These calculated values have been blurred a little, so none is exact

| formula | system | functional | remark | binding energy for Sc_Hf(-1) + Ti_Hf(-2) + 3 e⁻ → Sc_Hf–Ti_Hf(-6) [eV] |
|---|---|---|---|---|
| polar orthorhombic HfO2 | Ti replacing a Hf atom beside a Sc atom occupying a Hf site | approximate HSE06 | some electrons of Sc_Hf–Ti_Hf(-6) may be the host's own; Sc_Hf–Ti_Hf(-6) may not be converged | 0.19 |